Output of a DFT surrogate for possibly hypothetical materials

[an ML model of the study of adsorption in HSE06+D4 (starting from r2SCAN's structures)] Er1 Nb3 Ti6 Tl3 Zn3 (101̄0) [P6₃mc]: adsorption energy of O by HSE06+D4 = -3.47 eV
[ML-r²SCAN] Fe1 Ge1 Hf2 (113) [P2₁/m]: adsorption energy of F by r2SCAN = -2.52 eV
[ML-r²SCAN] In2 Re1 (110) [Cmcm]: adsorption energy of S by r2SCAN = -1.55 eV
[ML-RPBE] C9 Ge2 Ta6 Ti4 V6 (101) [C2/m]: adsorption energy of H by RPBE = -0.88 eV
[ML-RPBE] Cu2 Ta1 Zn1 (001) [Cmcm]: adsorption energy of CH3 by RPBE = 0.51 eV
[ML-RPBE] Se6 U1 V2 (010) [C2/m]: adsorption energy of CO by RPBE = -0.45 eV
[an ML model of the study of adsorption in HSE06 (starting from r2SCAN's structures)] C1 Sn1 Ti2 (101̄4) [R3̄m]: adsorption energy of H by HSE06 = -0.37 eV
[an ML model of the study of adsorption in HSE06+D4 (starting from r2SCAN's structures)] Co6 Ge1 Sn1 (001) [Pmm2]: adsorption energy of H by HSE06+D4 = -0.65 eV
[ML-RPBE] Nb3 Ni11 S2 (101̄0) [P6₃]: adsorption energy of H by RPBE = -0.69 eV
[ML-r²SCAN] Ca1 Co2 Ge2 (210) [I4/mmm]: adsorption energy of H2O by r2SCAN = -0.85 eV
[ML-RPBE] B1 Mg1 Ni4 (101̄1) [P6/mmm]: adsorption energy of H by RPBE = -0.61 eV
[an ML model of the study of adsorption in HSE06 (starting from r2SCAN's structures)] C1 Hf1 (100) [Fm3̄m]: adsorption energy of H by HSE06 = -0.57 eV
[an ML model of the study of adsorption in HSE06+D4 (starting from r2SCAN's structures)] Cl4 F2 Mn1 Rb2 (102) [I4/mmm]: adsorption energy of CO by HSE06+D4 = -0.25 eV
[ML-RPBE] VZn2 [Pnma], (101) surface: adsorption energy of C by RPBE = 1.98 eV
[ML-RPBE] Al1 Ba3 Ga3 Ir6 Sc2 (111) [Fmm2]: adsorption energy of CO by RPBE = -2.22 eV
[ML-RPBE] Hf1 Ho1 In4 (001) [Pbam]: adsorption energy of N by RPBE = -1.09 eV